Calculated results with some random noise added

When the Nb-on-Hf substitution directly beside one S atom in place of a host O atom in monoclinic HfO2 is calculated with approximate HSE06 (remark: some electrons of Nb_Hf–S_O(-2) may be the host's own; a level of Nb_Hf–S_O may be missing), the transition level above valence band (-1/-2) is 5.59 eV.
When Cl substituting for O and the C-on-O substitution on neighbouring sites in monoclinic ZrO2 is calculated with approximate HSE06 (remark: a level of C_O–Cl_O may be missing), the depth of the -1/-2 level below the CBM is -0.06 eV.